Estimated by a model fitted to DFT

diamond cubic elemental silicon, Mn_i–F_Si pair
functional: surrogate HSE06
remark: shallow levels aren't counted
double donor level (2+/+) above E_v: 0.08 eV